Estimated by a model fitted to DFT

{"compound": "fluorite CeO₂", "system": "Nb dopant on a Ce site paired with interstitial F", "method": "estimated DFT-HSE06", "E_bind for Nb_Ce (q = +1) + Fᵢ (q = 0) -> (Nb_Ce–Fᵢ) (q = +1) (positive = bound) [eV]": 0.45}
{"compound": "C", "space_group": "Fd-3m", "system": "interstitial F next to interstitial Fe", "method": "estimated DFT-HSE06", "E_bind for E_F at the CBM (positive = bound) [eV]": 0.35}
{"compound": "HfZrO4", "space_group": "Pc", "system": "As on Hf's site next to I on O's site, an ordered alloy", "method": "ML-DFT-HSE06", "E_bind for As_Hf (q = +1) + I_O (q = +5) -> (As_Hf–I_O) (q = +6) (positive = bound) [eV]": 0.38}
{"compound": "rutile SnO2", "space_group": "P42/mnm", "system": "Ge on Sn's site next to interstitial H", "method": "ML-DFT-HSE06", "E_bind for neutral defects (positive = bound) [eV]": 0.21}
{"compound": "AlAs", "system": "Sc dopant on an Al site paired with an Al vacancy", "method": "surrogate DFT-HSE06", "remark": "shallow levels aren't counted", "trap depth E_c − E_t (2-/-) [eV]": 1.04}
{"compound": "4H-SiC", "system": "Ag dopant on a C site paired with interstitial Be", "method": "ML-predicted DFT-HSE06", "E_bind for Ag_C (q = -2) + Beᵢ (q = +2) -> (Ag_C–Beᵢ) (q = 0) (positive = bound) [eV]": 3.53}
{"compound": "α-Al₂O₃", "system": "C dopant on an O site paired with a Mn dopant on an Al site", "method": "ML-predicted DFT-HSE06", "E_bind for E_F at midgap (positive = bound) [eV]": 0.94}
{"compound": "Ge", "system": "substitutional P paired with substitutional Te", "method": "ML-estimated DFT-HSE06", "E_bind for E_F at the VBM (positive = bound) [eV]": -1.01}
{"compound": "AlN", "system": "interstitial Fe (Feᵢ) diffusion, 1+ charge state", "method": "ML-estimated DFT-r2SCAN", "migration barrier [eV]": 1.2}
{"compound": "C54 TiSi₂", "space_group": "Fddd", "system": "vacancy-mediated N diffusion on the Si sublattice", "method": "surrogate DFT-r2SCAN", "migration barrier [eV]": 1.2}
{"compound": "CdTe", "system": "vacancy-mediated S diffusion on the Te sublattice, neutral charge state", "method": "ML-predicted DFT-r2SCAN", "migration barrier [eV]": 1.59}
{"compound": "A-La₂O₃", "system": "Ga dopant on a La site paired with a Ge dopant on a La site", "method": "ML-DFT-HSE06", "remark": "shallow levels aren't counted", "trap level E_t − E_v (+/2+) [eV]": 0.48}
{"compound": "ZnTe", "system": "interstitial Fe paired with interstitial Ni", "method": "ML-estimated DFT-HSE06", "E_bind for Feᵢ (q = 0) + Niᵢ (q = 0) -> (Feᵢ–Niᵢ) (q = 0) (positive = bound) [eV]": 0.24}
{"compound": "monoclinic Ga₂O₃", "system": "Zn dopant on a Ga site paired with interstitial C", "method": "ML-DFT-HSE06", "remark": "shallow levels aren't counted", "trap level E_t − E_v (0/+) [eV]": 2.93}
{"compound": "monoclinic InGaZnO₄", "space_group": "P2/m", "system": "Ta dopant on a Zn site paired with an O vacancy, modeled as an ordered alloy", "method": "ML-estimated DFT-HSE06", "remark": "shallow levels aren't counted", "trap level E_t − E_v (2+/3+) [eV]": 2.34}
{"compound": "GaP", "space_group": "F-43m", "system": "vanadium migration by the interstitial mechanism, zinc-blende, charge +2", "method": "ML-predicted DFT-r2SCAN", "migration barrier [eV]": 1.48}
{"compound": "monoclinic ZrO₂", "space_group": "P2₁/c", "system": "Ba dopant on a Zr site paired with a Zn dopant on a Zr site", "method": "estimated DFT-HSE06", "E_bind for Ba_Zr (q = 0) + Zn_Zr (q = -2) -> (Ba_Zr–Zn_Zr) (q = -2) (positive = bound) [eV]": 1.69}
{"compound": "zinc-blende SiGe", "space_group": "F4̄3m", "system": "O dopant on a Ge site paired with a P dopant on a Ge site, modeled as an ordered alloy", "method": "ML-predicted DFT-HSE06", "E_bind for E_F at the CBM (positive = bound) [eV]": 1.12}
{"compound": "ferroelectric orthorhombic HfO₂", "system": "Y dopant on a Hf site paired with interstitial Cr", "method": "ML-predicted DFT-HSE06", "E_bind for E_F at midgap (positive = bound) [eV]": 0.54}
{"compound": "In2O3", "space_group": "Ia-3", "system": "Re migration by the interstitial mechanism, bixbyite, charge +2", "method": "ML-DFT-r2SCAN", "migration barrier [eV]": 1.76}
{"compound": "α-SnO", "space_group": "P4/nmm", "system": "K dopant on a Sn site paired with a Sc dopant on a Sn site", "method": "ML-DFT-HSE06", "remark": "shallow levels aren't counted", "trap level E_t − E_v (2-/0) [eV]": 0.57}
{"compound": "zinc-blende GaAs", "space_group": "F-43m", "system": "O on As's site next to interstitial F", "method": "ML-DFT-HSE06", "E_bind for O_As (q = +1) + Fᵢ (q = -1) -> (O_As–Fᵢ) (q = 0) (positive = bound) [eV]": 1.33}
{"compound": "α-quartz SiO₂", "system": "interstitial Cu paired with interstitial K", "method": "ML-DFT-HSE06", "remark": "shallow levels aren't counted", "trap level E_t − E_v (0/2+) [eV]": 4.43}
{"compound": "ZnO", "system": "Ge dopant on a Zn site paired with a Zn vacancy", "method": "ML-estimated DFT-HSE06", "E_bind for E_F at midgap (positive = bound) [eV]": 2.19}